Values estimated by a neural network (not simulated directly)

amorphous Si73La17Ni10 oxide by ML-r2SCAN with HSE06's shift (remark: a learned potential made the glass; this method failed a lab check) => predicted Tauc gap 6.03 eV
Ag$_3$In/ZnO(000$\bar{1}$) Schottky contact by ML-r2SCAN with HSE06 band edges (remark: this method failed a lab check) => n-SBH 0.55 eV
AlAc$_2$N [Cmcm] by ML-r2SCAN meta-GGA => formation energy -0.80 eV/atom
PbLa4Te3 [I4/mmm] by ML-r2SCAN meta-GGA => shear modulus 29.3 GPa
film of cubic Nb$_3$Pt(110) on orthorhombic YScO$_3$(001) by ML-r2SCAN+rVV10 with HSE06 band edges (remark: this method failed a lab check) => n-SBH 2.39 eV
WP [I4$_1$md] by ML-DFT (PBEsol) => intrinsic resistivity at 300 K 26.1 μΩ cm
CdCu$_2$SiTeS$_3$ [Cm] by ML-r2SCAN meta-GGA => low-frequency dielectric constant 10.5
HfLi$_2$Rb$_2$S$_4$ [C2/c] by ML-r2SCAN+rVV10 => formation energy -1.65 eV/atom
Sm6Ge4O17 [P2/c], neutral Sm vacancy, Sm-rich by ML-r2SCAN meta-GGA => formation enthalpy 13.75 eV
Ta$_2$Ti$_3$Mg$_2$O$_{13}$ [P$\bar{1}$], (100) surface plane by ML-r2SCAN meta-GGA => surface energy per unit area 1.03 J m⁻²
LaSr2Au8Ge3 [C2/m], (31-2) surface by ML-r2SCAN meta-GGA => HCOO adsorption energy (r2SCAN) -2.66 eV
Sc$_6$Ti$_2$Nb$_3$AsOs$_6$ [C2] by ML-r2SCAN meta-GGA => formation energy -0.56 eV/atom
MnGe$_{23}$O$_{48}$ [C2] by ML-r2SCAN meta-GGA => average electron effective mass 20.9 m0
non-crystalline Ge$_{15}$Sb$_6$Se$_{54}$Bi$_{25}$ by ML-r2SCAN with HSE06's shift (remark: a learned potential made the glass; this method failed a lab check) => predicted Tauc gap 1.36 eV
tetragonal BiOCl(001) covered by cubic SrS(100) by ML-r2SCAN+rVV10 (remark: this method failed a lab check) => work of separation (WoS) 0.33 J m⁻²
P-4m2 InGaSb2(100) [zincblende (110)] on P4/nmm PbBrF(001), fit 2 by ML-r2SCAN+rVV10 with HSE06 band edges => ΔE$_v$ (InGaSb$_2$ relative to PbBrF) 3.05 eV
a-Sc$_{0.7}$Zr$_{0.3}$O$_{1.65}$/MoSe$_2$ monolayer heterojunction by ML-r2SCAN with hybrid band edges (remark: a learned potential made the glass; this method failed a lab check) => ΔE$_c$ (Sc$_{0.7}$Zr$_{0.3}$O$_{1.65}$ relative to MoSe$_2$) 2.11 eV
Pd$_9$Ni$_3$Hf$_4$ [P6$_3$/mmc] by ML-r2SCAN meta-GGA => formation energy -0.70 eV/atom
Ga$_3$ZnBi$_4$ [Pmm2] by ML-r2SCAN meta-GGA => predicted E$_g$ 0.00 eV
Mo$_7$O$_{11}$N$_2$ [Cc] by ML-r2SCAN meta-GGA => shear modulus 103 GPa
Pd(100) contact to Bi$_2$Se$_3$ monolayer by ML-r2SCAN+rVV10 with HSE06 band edges (remark: this method failed a lab check) => n-SBH -0.47 eV
Ni$_4$CoH [P2/m], (110) surface plane by ML-r2SCAN meta-GGA => work function 4.69 eV
film of tetragonal IrO$_2$(110) on trigonal SrMg$_2$As$_2$(0001), coincidence cell 2 by ML-r2SCAN+rVV10 with HSE06 band edges (remark: this method failed a lab check) => n-SBH 1.21 eV
Al$_2$LaSr$_3$O$_4$F$_7$ [Pnma], (112) surface plane, from the bulk band edges by ML-HSE06 hybrid DFT => IP 6.94 eV
NbAgNa$_2$S$_4$ [Fddd] by ML-r2SCAN+rVV10 => formation energy -1.04 eV/atom
Ga$_2$TlAgO$_3$ [P2$_1$/m] by ML-r2SCAN+rVV10 => shear modulus 33.8 GPa
B1 YbAs by ML-r2SCAN meta-GGA => bulk modulus 68 GPa
non-crystalline Al$_{0.33}$Hf$_{0.28}$Y$_{0.26}$Si$_{0.13}$O$_{0.682}$N$_{0.682}$ by ML-r2SCAN with HSE06's shift (remark: a learned potential made the glass; this method failed a lab check) => predicted Tauc gap 3.78 eV
SbNOF6 [C2, #5] by ML-r2SCAN and r2SCAN+rVV10 => ion-clamped dielectric constant 2.22
amorphous As36Se33S31 by an ML model of a learned potential => specific mass 3.61 g/cm3
Al$_x$Ga$_{1-x}$As (x = 0.25)/Zn$_x$Mg$_{1-x}$Se (x = 0.75) heterojunction (substrate: Si(001)) by ML-HSE06 + SOC (remark: this method failed a lab check) => ΔE$_c$ (Zn$_{0.75}$Mg$_{0.25}$Se relative to Al$_{0.25}$Ga$_{0.75}$As) -0.14 eV
TaS$_2$/3C-SiC(001) Schottky contact by ML-r2SCAN meta-GGA => interfacial energy γ 1.03 J m⁻²